monoclinic ZnPtF₆ (space group No. 6); ML-r²SCAN; ε_∞ 2.9
rhombohedral FeMn(BO₃)₂ (space group No. 148); ML-HSE06; ε_∞ 4.7
monoclinic Cd₅(BO₃)₃I (space group No. 8); ML-r²SCAN; ε_∞ 3.9
orthorhombic MgZnSn₃Ge₃Te₁₂ (space group No. 60); ML-r²SCAN; r2SCAN high-frequency relative permittivity 13
AcAs2 (space group P21/c); ML-r²SCAN; ε_∞ 15
YZn3Ti3F21 (space group C2/c); ML-r²SCAN; ε_∞ 2.4
monoclinic LaCdBiO₄ (space group No. 8); ML-HSE06; ε_∞ 4.6
tetragonal Li₃WO₄ (space group No. 139); ML-r2SCAN+U and HSE06; ε_∞ 4.6
orthorhombic Sn(OH)Cl (space group No. 62); ML-HSE06; ε_∞ 4.0
CuNi3O4 (space group Cmmm); ML-r2SCAN+U and HSE06; ε_∞ 5.3
monoclinic FeAsO₃ (space group No. 14); ML-HSE06; ε_∞ 3.9
monoclinic AlIrV₂O₈ (space group No. 12); ML-HSE06; ε_∞ 4.8